ML estimates for known or invented materials (not calculations).

When the (100) surface of N6O2F4 (space group No. 14) is calculated with ML-r²SCAN+rVV10, the surface energy is 0.12 J/m².